| Compound | Theory | Remark | Result |
|---|---|---|---|
| amorphous As$_{23}$Ge$_4$S$_{73}$ | ML-r²SCAN+D3 | a learned potential made the glass | estimated gap without tail states 2.22 eV |
| amorphous 70SiO$_2$-30TiO$_2$ (mol%) | ML-r²SCAN | a learned potential made the glass | estimated gap with tail states 3.52 eV |
| amorphous Ge26S74 | ML-HSE06 | a learned potential made the glass | estimated gap without tail states 3.18 eV |
| amorphous Si$_{0.84}$Ti$_{0.1}$Sc$_{0.06}$O$_{1.408}$N$_{0.374}$ | ML-r²SCAN | a learned potential made the glass | estimated gap with tail states 2.31 eV |
| amorphous Ga$_{10}$Al$_{10}$Ge$_2$Te$_{49}$S$_{29}$ | ML-HSE06 | a learned potential made the glass | estimated gap without tail states 1.50 eV |
| amorphous 52.6GeO$_2$-25Ta$_2$O$_5$-15.8TiO$_2$-6.6Y$_2$O$_3$ (mol%) | ML-HSE06 | a learned potential made the glass | estimated gap with tail states 4.62 eV |
| amorphous 49.2Y$_2$O$_3$-36.1SiO$_2$-14.8Sc$_2$O$_3$ (mol%) | ML-HSE06 | a learned potential made the glass | estimated gap with tail states 5.31 eV |
| amorphous As$_{16}$Sb$_6$Se$_{59}$Te$_{19}$ | ML-HSE06 | a learned potential made the glass | estimated gap without tail states 1.68 eV |
| amorphous Ge$_{25}$Ga$_8$S$_{49}$Se$_{18}$ | ML-HSE06 | a learned potential made the glass | estimated gap without tail states 2.64 eV |
| amorphous Ge$_{17}$As$_{33}$Te$_{50}$ | ML-HSE06 | a learned potential made the glass | estimated gap without tail states 1.38 eV |
| amorphous Sb$_{20}$As$_7$Ge$_{14}$Se$_{59}$ | ML-HSE06 | a learned potential made the glass | estimated gap without tail states 2.11 eV |
| amorphous 60.1GeO$_2$-23.8Al$_2$O$_3$-16.1La$_2$O$_3$ (mol%) | ML-r²SCAN | a learned potential made the glass | estimated gap with tail states 3.93 eV |
| amorphous Si$_{0.57}$Ta$_{0.24}$Sc$_{0.19}$O$_{1.055}$N$_{0.647}$ | ML-HSE06 | a learned potential made the glass | estimated gap with tail states 3.65 eV |
| amorphous Si$_{0.63}$La$_{0.32}$Ti$_{0.05}$O$_{1.479}$N$_{0.241}$ | ML-r²SCAN | a learned potential made the glass | estimated gap with tail states 3.04 eV |
| amorphous 88.3SiO$_2$-11.7Y$_2$O$_3$ (mol%) | ML-r²SCAN | a learned potential made the glass | estimated gap with tail states 4.81 eV |
| amorphous Si18Ge10Te72 | ML-HSE06 | a learned potential made the glass | estimated gap without tail states 1.48 eV |